ML estimates for real and hypothetical materials (not calculations).

[ML-r2SCAN meta-GGA] Ca2CoGaN (P4mm): Im ε_inter at ħω = 3 eV = 7.04
[ML-r2SCAN meta-GGA] rhombohedral Nb7Si8Tc8Zr (R32): Im ε_inter at ħω = 0.5 eV = 56